Zr4S3 (Cmmm) by ML-r2SCAN -> bulk resistivity at room temperature 66 uOhm cm
TbIrGe2 (P4/nmm) by ML-r2SCAN -> bulk resistivity at room temperature 29.7 uOhm cm
CaCuNiSn5Au2 (P21/c) by ML-r2SCAN -> bulk resistivity at room temperature 19.9 uOhm cm
Na2RhAg2 (Immm) by ML-r2SCAN -> bulk resistivity at room temperature 9.6 uOhm cm
Mn8Rh (Fm-3m) by ML-PBEsol -> bulk resistivity at room temperature 50 uOhm cm
TaMo2C2 (Pnma) by ML-r2SCAN -> bulk resistivity at room temperature 42.2 uOhm cm
LaSc4O (Cmcm) by ML-r2SCAN -> bulk resistivity at room temperature 122 uOhm cm
GaSb4Pt7 (Pmm2) by ML-PBEsol + SOC -> bulk resistivity at room temperature 35.8 uOhm cm